Formula & Symmetry & System & Theory & Remark & Result \\
\hline
Ca3 P4 Si2 & Fmm2, orthorhombic & - & ML-r2SCAN and r2SCAN+rVV10 & - & static dielectric constant 14.9 \\
Al1 F6 Li3(10$\bar{3}$) surface & P2$_{1}$/c, monoclinic & - & ML-r2SCAN meta-GGA & - & surface energy 0.62 J/m2 \\
BaMnCl2O7 & P-1 & - & ML-r2SCAN meta-GGA & - & hole mass 16.6 m_e \\
C16H16O5S & P-1 & S on C's site & ML-r2SCAN with HSE06 band edges & further charges may be stable & transition level above valence band (0/-1) 3.57 eV \\
In/F-terminated diamond(001) interface & - & - & ML-r2SCAN meta-GGA & - & interface energy -3.62 J/m² \\
Ac2 Br8 Sn1 & C2/m, monoclinic & - & ML-r2SCAN+rVV10 & - & hole mass 1.95 m_e \\
crystalline Au3WC4 on amorphous Al2O3 & - & - & ML-r2SCAN meta-GGA & a learned potential made the glass; this method failed a lab check & effective work function 4.60 eV \\
C1 F1 Gd1 N2 & P2$_{1}$/c, monoclinic & - & ML-r2SCAN meta-GGA & - & shear modulus 46.9 GPa \\
TiO2 & P42/mnm & Y on O's site, in the growth that favours it most & ML-r2SCAN with HSE06 band edges & further charges may be stable & formation energy with Fermi level in mid gap 1.04 eV \\
C1 O3 Ra1 & Pnma, orthorhombic & strontium-on-oxygen substitution (SrO), in the growth that favours it most & ML-r2SCAN with HSE06 band edges & further charges may be stable & formation energy with Fermi level in mid gap 3.45 eV \\
I6 Li2 Pd1 & P$\bar{3}$1m, trigonal & - & ML-r2SCAN+rVV10 & - & mean electron effective mass 1.56 m_e \\
As2 B4 Ca1 Ni2 O14 & Cmcm, orthorhombic & - & ML-r2SCAN and HSE06 & - & electronic permittivity 3.27 \\
Co1 Ir2 Mn1 & I$\bar{4}$m2, tetragonal & - & ML-r2SCAN meta-GGA & - & formation energy -0.15 eV/atom \\
melt-quenched amorphous Ge$_{9}$As$_{15}$S$_{76}$ & - & - & an ML model of a learned potential & - & density 2.45 g/cm³ \\
PbSnO$_{3}$/NaSbO$_{3}$, strained to GdScO$_{3}$ (001) & - & - & an ML model of a dielectric-dependent hybrid + spin-orbit coupling & this method failed a lab check & hole barrier from the first layer into the second 1.19 eV \\
amorphous Si53Al21Hf22W4 oxynitride with 28% N & - & - & ML-r2SCAN meta-GGA & a learned potential made the glass & static dielectric constant 9.2 \\
amorphous Pb56W26Te18 oxide & - & - & ML-r2SCAN+rVV10 & a learned potential made the glass & density 7.43 g/cm³ \\
C8H11NO2S & P-1 & - & ML-optB86b-vdW & - & formation energy -0.21 eV/atom \\
RbTa8C4Se8 & P-3m1 & - & ML-r2SCAN meta-GGA & - & bulk modulus 47.5 GPa \\
Rb4BiAc3O8 & R-3m & - & ML-r2SCAN meta-GGA & - & estimated band gap 3.25 eV \\
Br2 K1(001) surface & Pnna, orthorhombic & from the bulk band edges & ML-r2SCAN+rVV10 & - & ionization energy 6.28 eV \\
Au(111) on La-ended La2SiO5(010) (X1 oxyorthosilicate structure) & - & - & ML-r2SCAN+rVV10 & this method failed a lab check & work of separation 0.71 J/m² \\
Ge2Sb2Te2S3 & R-3m & - & ML-HSE06 hybrid DFT & - & estimated band gap 0.49 eV \\
Be1 Ca1 Mn1 P2(001) surface & P2$_{1}$/c, monoclinic & - & ML-r2SCAN+rVV10 & - & ionization energy 4.07 eV \\
Hf & P6$_{3}$/mmc, hexagonal & dilute-limit Bi incorporation & ML-r2SCAN meta-GGA & - & heat of solution from its element -0.21 eV \\
amorphous Se95Ti5 oxide & - & - & ML-HSE06 hybrid DFT & a learned potential made the glass & estimated gap with tail states 4.10 eV \\
C$_{17}$H$_{13}$F$_{4}$CsOS & P$\bar{1}$, triclinic & - & ML-r2SCAN+rVV10 & - & mean electron effective mass 7.0 m_e \\
Co1 Fe2 Ge2 Sn4(001) surface & I4/mmm, tetragonal & - & an ML model of the study of adsorption in HSE06+D4 (starting from r2SCAN's structures) & - & adsorption energy of O by HSE06+D4 0.93 eV \\
Dy1 O3 V1 & Pnma, orthorhombic & - & ML-r2SCAN+U & - & formation energy -3.36 eV/atom \\
Cl1 Ge1 N1(11$\bar{2}$0) surface & R3m, rhombohedral & - & ML-r2SCAN+rVV10 & - & ionization energy 6.84 eV \\
C6 Fe1 Hf1 N6 W1(0001) surface & P$\bar{3}$1c, trigonal & from the bulk band edges & ML-r2SCAN meta-GGA & - & ionization energy 6.24 eV \\
As2 B1 In1(112) surface & P$\bar{4}$m2, tetragonal & from the bulk band edges & ML-r2SCAN+rVV10 & - & ionization energy 4.67 eV \\